These calculated values have been blurred a little, so none is exact

Formula & Symmetry & System & Functional & Remark & Result \\
\hline
alpha-Al2O3 & R-3c & nearest-neighbor pair of an Al vacancy and substitutional Hf on the Al sublattice & approximate HSE06 & - & position of the +2/+1 level above the VBM 0.65 eV \\
zinc-blende ZnS & - & -2 state of Mg(Zn) diffusing via V(Zn) & approximate r2SCAN & - & long-range migration barrier (in all three dimensions) 1.71 eV \\
4H-SiC & P63mc & Mg on the Si site next to substitutional Sc on the Si sublattice & approximate HSE06 & - & -2/-3 level, VBM-referenced 1.85 eV \\
rutile SnO2 & P42/mnm & Nb_Sn-Sb_Sn pair & approximate HSE06 & - & fixed-charge binding energy for Nb_Sn(+1) + Sb_Sn(+1) → Nb_Sn–Sb_Sn(+2) -0.37 eV \\
cubic diamond (C) & - & first-neighbour pair formed by Al at a site normally held by C and Al occupying one C site & approximate HSE06 & - & ε(+1/0) above the valence band maximum 0.65 eV \\
CdTe & - & Cd-site Al with an adjacent Cd vacancy with charge -1, zinc-blende & approximate r2SCAN & - & activation energy for migration (in all three dimensions) 1.91 eV \\
monoclinic HfO2 & - & nearest-neighbour configuration of the F_O substitutional defect and N substituting for O & approximate HSE06 & F_O–N_O(+6) may not be converged & E(+6/+5) − E_VBM 0.31 eV \\
wurtzite GaN & - & nearest-neighbor pair of a F interstitial and C replacing a Ga atom & approximate HSE06 & C_Ga–F_i can rearrange into a lower defect & +1/0 thermodynamic level (from VBM) 0.6 eV \\
GeO2 & - & interstitially diffusing Ti with charge +4, rutile & approximate HSE06 & In r2SCAN a form with the displaced host atom further from the guest, or the host further rearranged, lies up to 0.3 eV below the lowest compact form & migration barrier (along [0 0 1]) 1.3 eV \\
silicon & - & Se on Si's site next to Zn on Si's site & approximate HSE06 & - & energy of the +1/0 transition below the conduction band bottom 1.43 eV \\
β-Ga2O3 & - & S_O-Li_i pair & approximate HSE06 & - & binding energy for all-neutral constituents -0.3 eV \\
wurtzite AlN & - & first-neighbour pair formed by one Li atom in place of a host Al atom and the S-on-N substitution & approximate HSE06 & - & binding energy (positive if they attract) (Fermi level at the valence band's top) 1.25 eV \\